Estimated by a model fitted to DFT

GaAs, vanadium interstitial complexed with a vanadium interstitial / ML-estimated HSE06 (remark: shallow levels aren't counted) / donor level (+/0) above Ev 0.99 eV
bixbyite Sc2O3, Fe at an interstitial site with one Mo atom in place of a host Sc atom as its nearest neighbour / surrogate HSE06 (remark: shallow levels aren't counted) / transition level for +3/+2 relative to the VBM 2.35 eV
m-HfO2, Li_Hf-Nb_Hf pair / ML-HSE06 (remark: shallow levels aren't counted) / location of ε(-2/-3) above the valence band edge 4.53 eV
α-Al2O3 [R-3c], Be_Al-Y_Al pair / estimated HSE06 (remark: shallow levels aren't counted) / E(0/-1) − E_VBM 1.42 eV
wurtzite AlN, O_N substitutional defect paired with a single C atom replacing Al at nearest-neighbour distance / ML-estimated HSE06 (remark: shallow levels aren't counted) / thermodynamic charge transition level (+2/+1) from the valence band 3.16 eV
HfZrO4 [Pc], complex of phosphorus replacing an oxygen atom and a zirconium vacancy, an ordered alloy / ML-estimated HSE06 (remark: shallow levels aren't counted) / -3/-5 level, VBM-referenced 3.78 eV
alpha-quartz SiO2 [P3221], nearest-neighbour configuration of Li substituting for Si and one Hf atom in place of a host Si atom / ML-estimated HSE06 (remark: shallow levels aren't counted) / transition level above valence band (0/-1) 2.1 eV
diamond, single S atom replacing C in the first coordination shell of Ca substituting for C / ML-HSE06 (remark: shallow levels aren't counted) / position of the +2/+1 level above the VBM 0.56 eV
h-BN, nearest-neighbor pair of a Mn_i interstitial and Ni replacing a B atom / surrogate HSE06 (remark: shallow levels aren't counted) / transition level for +1/0 relative to the VBM 2.38 eV
ceria (CeO2) [Fm-3m], interstitial Na beside the O vacancy / surrogate HSE06 (remark: shallow levels aren't counted) / E(+3/+1) − E_VBM 2.61 eV
β-Ga2O3 [C2/m], As at a site normally held by Ga with the O_i defect as its nearest neighbour / ML-predicted HSE06 (remark: shallow levels aren't counted) / (+2/0) level measured from the valence band maximum 2.07 eV
germanium, Sn_Ge substitutional defect as a nearest neighbour of F at an interstitial site / estimated HSE06 (remark: shallow levels aren't counted) / energy of the +1/-1 transition above the valence band top 0.12 eV
monoclinic ZrO2, complex of a Sr atom occupying a Zr site and an extra, interstitial K atom / estimated HSE06 (remark: shallow levels aren't counted) / transition level above valence band (+1/-1) 1.17 eV
rock-salt MgO, Be interstitial paired with one Ag atom in place of a host Mg atom at nearest-neighbour distance / ML-HSE06 (remark: shallow levels aren't counted) / location of ε(+1/-1) above the valence band edge 5.83 eV
3C-SiC, Pd_C-Sc_C complex / ML-estimated HSE06 (remark: shallow levels aren't counted) / ε(-1/-2) referenced to the valence band edge 2.08 eV
zinc-blende CdTe, Ga on Te's site next to Si on Te's site / ML-estimated HSE06 (remark: shallow levels aren't counted) / ε(+1/-1) − E_V 0.67 eV